Estimates from a network trained on simulations for possibly hypothetical materials:

compound  space group  method  effective mass of electrons [m_e]
Nd2GeO5  P2_1/c  ML-r²SCAN, without spin-orbit coupling, over all directions  0.52
Lu2MgV2O4F10  C2/m  ML-r2SCAN  10.3
Ba2ZrPbO6  Fm-3m  ML-r2SCAN  0.46
BaZr3V6CoAtO24  Cc  ML-r²SCAN+U  9.3
Al2SiCN2  P-1  ML-r2SCAN  0.47
GaSb2Se2BrCl4  C2/c  ML-r²SCAN+rVV10  0.51
Mg4Al3GaAg4Te12  Cm  ML-HSE06 with spin-orbit coupling where it matters, over all directions  0.199
NaPtPaS3  Cmcm  ML-r²SCAN, without spin-orbit coupling, over all directions  12.3
Ac3TaO7  Cmcm  ML-r²SCAN+rVV10  1.59
Ca6Sn2PCl  Fm-3m  ML-r²SCAN+rVV10  0.180
CoH2At  Cmcm  ML-r²SCAN+rVV10  1.06
Li2TlCrF8  Cmmm  ML-r²SCAN+U  1.04
Fe(VO)2(PO4)2  P2_1/c  ML-r²SCAN+U  10.4
Cs4K5Ca6In4Br25  C2/m  ML-r²SCAN+rVV10  1.31
K2ThF6  P-62m  ML-r2SCAN  6.3
P14H12Cl3N5Rh  P-1  ML-r²SCAN+rVV10  7.8
La2Y2Se3S3  Cmmm  ML-r2SCAN  0.63
C7H14MnO12  P-1  ML-r²SCAN+U+rVV10  5.0
Rb2Ba(SeO4)2  R-3m  ML-r2SCAN  0.52
Pb2ZnSi2O7  Fddd  ML-r2SCAN  0.74
K2CuP3S9  P2_1/c  ML-r²SCAN+rVV10  3.9
PuI2Cl  Cmcm  ML-r²SCAN+rVV10  10.5
InNbCl3  R-3  ML-r²SCAN+rVV10  6.1
P3H6C4N3O3  C2/c  ML-r²SCAN+rVV10  4.0
Cu2FeAlO5  P1  ML-r²SCAN+U  6.2
Ba2O(BiO4)  Pnnm  ML-r²SCAN+U  2.22
Hf2TiSnO8  P2  ML-r²SCAN+rVV10, without spin-orbit coupling, over all directions  4.4
LiNbSe3  P-1  ML-r²SCAN+rVV10  0.92
Tl4PdP2S8  P-1  ML-r²SCAN+rVV10  1.27
Ta2NbO7F  Cmmm  ML-r2SCAN  0.62
Hf2VF11  P2/m  ML-r2SCAN  14.6
CuAuS4  P2/c  ML-r2SCAN  0.42